Every entry in this file is a machine-learned estimate of what the listed functional would return, not a calculated or measured result. Some random noise has been added.

The ML-estimated HSE06 result for the pair binding energy (neutral pair from neutral constituents, positive if bound) of interstitial S next to interstitial Zn in diamond cubic Si (Fd-3m) is about 1.0 eV.
The pairing energy (neutral defects, energy cost of separating the pair) for interstitial Au next to interstitial Na in zinc-blende SiGe (F-43m, an ordered alloy), according to ML-estimated HSE06, is 1.2 eV.
[ML-estimated HSE06] The binding energy (neutral defects, isolated defects minus complex) for a pair made of niobium at an interstitial site and substitutional selenium in diamond cubic Si is 0.8 eV.
Going by ML-estimated HSE06, the binding energy (positive if they attract) (between neutral defects) for interstitial Au next to interstitial O in diamond-cubic Ge (Fd-3m) should be about 1.0 eV.
In this work, the capture energy (drop in energy on adding one neutral interstitial to the neutral cluster) for diamond cubic Si (Fd-3m, #227) containing the Nb_i defect attached to the vacancy-dopant cluster CV at the ML-estimated HSE06 level is 3.63 eV.
The binding energy of the complex (positive = bound) for neutral defects obtained with ML-estimated HSE06 for the (Cl$_{Ge}$ + Co$_{i}$) complex in α-germanium is 2.1 eV.
The ML-estimated HSE06 data give the binding energy (positive if they attract) (between neutral defects) for Sb on Si's site next to interstitial Hf in zinc-blende SiGe (F-43m, an ordered alloy) as about 0.2 eV.
For a system consisting of the Ag interstitial neighboring substitutional Br in Si-I, the ML-estimated HSE06 pairing energy (isolated defects minus complex) for neutral pair from neutral constituents is 1.5 eV.
Entry for interstitial Ag added to a dopant-vacancy complex of composition Al2V in diamond-cubic Ge (Fd-3m): ML-estimated HSE06 attachment energy (one extra neutral interstitial joining a neutral cluster, positive if bound) = 3.2 eV.
The ML-estimated HSE06 prediction for the association energy (positive if bound) for neutral defects of Pt on Si's site next to Zr on Si's site in zinc-blende SiGe (F-43m, an ordered alloy) is 1.06 eV.
Q: What is the ML-estimated HSE06 cluster binding energy (isolated neutral vacancy and dopants minus the neutral cluster) for a dopant-vacancy complex of composition Bi2MgV in diamond-cubic Ge (Fd-3m)? A: about 4.8 eV.
The Eb (isolated defects minus complex) for neutral defects obtained with ML-estimated HSE06 for the Mg_Ge-H_i associate in germanium (Ge) is 1.8 eV.
